Ru₂AlSr₂Lu₃O₁₂ [I4₁/acd]
functional: ML-DFT-r2SCAN
estimated band gap: 0.3 eV

SiGe(100)/NiSi₂ interface
functional: ML-DFT-r2SCAN
interface energy: 0.8 J m-2

Ca2GeO4 [C2/c]
functional: ML-DFT-HSE06
ion-clamped dielectric constant: 3.1

ZnO(0001̄)/V interface
functional: ML-DFT-r2SCAN
interface energy: -2.8 J m-2

La2Zn5Si [Cmcm]
functional: ML-r²SCAN, quasi-harmonic to first order
r²SCAN orientation-averaged coefficient of linear thermal expansion at 300 K: 15 ×10⁻⁶ K⁻¹

Ni₃ZnO₄ [C2/m], T = 300 K
functional: ML-r²SCAN+U
lattice thermal conductivity κ_pure of isotopically pure material: 17 W/m·K

CsPt4Rh4 [I4/m]
functional: ML-DFT-r2SCAN
shear modulus G: 51 GPa

Al₂Mn₅Si₃ [P2₁]
functional: ML-DFT-r2SCAN
ρ(300 K): 117 μΩ cm